# ML estimates

[ML-r2SCAN+U] LiGaO₂ (space group No. 141), at 300 K: k_L (no isotope scattering) = 9.0 W/(m·K)